# Learned estimates of DFT results for materials that may not exist

hexagonal Mo-Ni compound MoNi3 (space group P63/mmc), point defect Vac_{Ni}⁰, nickel chemical potential at its upper limit
functional: ML-r²SCAN
unrelaxed defect formation energy: 1.9 eV

monoclinic Al6CoAg2SnS11 (space group P21/c), at a temperature of 300 K
functional: ML-r²SCAN
lattice thermal conductivity (kL): 0.9 W/m-K

orthorhombic Sr-Ni-Ga compound Sr2Ni9Ga (space group Cmmm)
functional: ML-r²SCAN
magnetization M: 0.28 μB/atom

orthorhombic Pd-Ti-In compound Pd3TiIn2 (space group Cmmm)
functional: ML-r²SCAN
cohesive energy: 4.2 eV atom⁻¹